According to ML-r²SCAN, Ba24SrZr5O36 (space group P1) has a bulk modulus of 83 GPa.